Output of a DFT surrogate for materials that may not exist.

We ran ML-DFT-r2SCAN on CaAgZn5 (P2_1/m, #11) and found that its shear modulus is 28.6 GPa.